Learned estimates of DFT results for known or invented materials (not simulated directly).

Cs2KCeBr6 (Fm-3m)
functional: ML-HSE06
predicted band gap: 4.57 eV

BiHf7Si7O27(ScO3)(O2) (Pm)
functional: ML-HSE06
predicted band gap: 3.25 eV

ZnSi3As2 (I-4m2)
functional: ML-HSE06
predicted band gap: 0.78 eV

BaZnSeO (I41/a)
functional: ML-HSE06
predicted band gap: 3.12 eV